1. monoclinic Sn$_{2}$Al$_{7}$Ag$_{3}$ (P2/m): ML-r²SCAN bare plasma frequency ω$_{pl}$ 6.3 eV
2. hexagonal Ti$_{3}$PtN$_{2}$ (P6$_{3}$/mmc), (10$\bar{1}$2) facet: ML-r²SCAN workfunction 3.5 eV
3. Hf$_{2}$S(10$\bar{1}$0) [P6$_{3}$/mmc]/BeO(11$\bar{2}$0) [P6$_{3}$mc] interface: ML-r2SCAN+rVV10 (remark: this method failed a lab check) interface separation energy 0.6 J/m^2
4. TiSb$_{2}$(110) [I4/mcm]/BeSe(100) [F$\bar{4}$3m] interface: ML-r2SCAN+rVV10 (remark: this method failed a lab check) interface separation energy 0.8 J/m^2
5. NaAlSnP2 (P3m1): ML-r2SCAN+rVV10 K$_{0}$ 44 GPa
6. a-SiO$_{2}$/a-HfO$_{2}$ heterostructure with a ternary oxide interlayer of 75 cation% La and 25 cation% Ca: ML-r²SCAN (remark: a learned potential made the glass; this method failed a lab check; the HfO2 is largely crystalline) ΔV$_{T}$ -0.74 V
7. cubic AlMo$_{3}$ (Fm$\bar{3}$m), (110) facet: ML-RPBE RPBE adsorption energy of H -0.7 eV
8. I4/mmm Ba4Sb2O(001) on P63/mmc K3Sb(10-11): ML-r2SCAN+rVV10 with HSE06 band edges valence band step from K$_{3}$Sb to Ba$_{4}$Sb$_{2}$O 0.1 eV
9. orthorhombic Fe$_{8}$VAs$_{2}$ (Immm): ML-PBEsol K$_{0}$ 188 GPa
10. trigonal MoSi$_{35}$C$_{36}$ (P3m1): ML-r²SCAN mean linear CTE at 300 K 2 ×10⁻⁶ K⁻¹
11. monoclinic Ta$_{3}$K$_{2}$Br$_{9}$ (C2/m): ML-r²SCAN high-frequency dielectric constant ε$_{∞}$ (r2SCAN) 4.2
12. orthorhombic AlLa$_{3}$S$_{6}$ (Cmc2$_{1}$): ML-r2SCAN and r2SCAN+rVV10 static dielectric constant ε$_{0}$ 13